Machine-learned estimates follow: all values approximate what the named method would give, and none is a calculation or measurement. Some random noise has been added.

Using ML-estimated r2SCAN, we find that the solute segregation energy (energy with the dopant at its preferred interface site less that with it in the semiconductor) for one vanadium atom in an interstitial position located at the SiGe (001)/Pt₃Si boundary (remark: an idealized interface) is -2.4 eV.
Q: What is the ML-estimated HSE06 E$_{bind}$ (positive = bound) for neutral defects for a vacancy of N next to interstitial Fe in h-BN (P63/mmc)? A: 4.36 eV.
At the ML-estimated r2SCAN level, the interfacial dopant segregation energy for substitutional Be in the interfacial region of Au/Si (111) (remark: an idealized interface) is -2.46 eV.
For the pair binding energy (positive means attraction) for neutral pair from neutral constituents of a defect pair of Mn in an interstitial position and a substitutional Fe impurity at the Si site in zinc-blende SiGe (F-43m, No. 216, ordered alloy phase), ML-estimated HSE06 yields 1.98 eV.
